However they are worded, all statements below give machine-learned estimates of the named method's results, not calculations or measurements. Some random noise has been added.

The ML-predicted HSE06 functional places the pair dissociation energy (energy needed to split the neutral pair into isolated neutral defects) for the Pd_Zn substitutional defect and a single Zn interstitial side by side in ZnO at about 2.7 eV.
The table lists the ML-predicted r2SCAN interface segregation energy (lowest-energy interface site minus semiconductor bulk site) for Co at an interstitial site at the Si(111) face beneath a layer of ReSi (remark: an idealized interface) as -1.71 eV.
Within the ML-predicted HSE06 approximation, the pairwise binding energy for a defect pair in diamond with S at a site normally held by C next to the Li-on-C substitution (remark: all defects neutral) takes the value 7.4 eV.
When the Nb(110)/TiAl-ended antiperovskite-type Ti3AlC(111) boundary decorated with Cr impurities at 1.3e15 cm⁻² (remark: not checked against measurements) is treated with ML-predicted r2SCAN, the work of separation after relaxation is about 4.2 J/m2.
Entry for the nearest-neighbour pair of Nb occupying one Si site and a single Hf vacancy in HfSiO4 (I41/amd): ML-predicted HSE06 pairing energy (isolated neutral defects minus neutral pair, positive if bound) = about 6.8 eV.
ML-predicted HSE06 defect-defect binding energy for the 1NN complex of Re on the Cu sublattice with a vacancy left by a missing O atom in Cu2O (remark: all defects neutral): about 0.9 eV.
In this work, the binding energy (energy released when two neutral defects form a neutral pair) for a single Ag atom replacing La in the first coordination shell of interstitial Na in rhombohedral LaAlO3 at the ML-predicted HSE06 level is 5.83 eV.
System: germanium containing the H interstitial attached to a single Se3V defect (remark: all defects neutral); functional: ML-predicted HSE06; interstitial-to-cluster binding energy: 2.2 eV.
The interfacial segregation energy that ML-predicted r2SCAN assigns to the B interstitial placed at the TiSi (FeB type)-on-SiGe(001) interface (remark: an idealized interface) is -4.1 eV.
As for the Zn_i defect in the first coordination shell of one C atom in place of a host Ge atom in germanium, the pairing energy (isolated neutral defects minus neutral pair, positive if bound) with ML-predicted HSE06 comes out at 0.2 eV.
With exchange and correlation described by ML-predicted r2SCAN, the film-substrate work of separation (including relaxation, with the impurity remaining on the surface where it is more stable) for La2O3(0001) (A-type sesquioxide structure) covered first with 2.8e14 Si atoms per square centimetre and then with Cr(110) (remark: not checked against measurements) is 1.31 J/m².
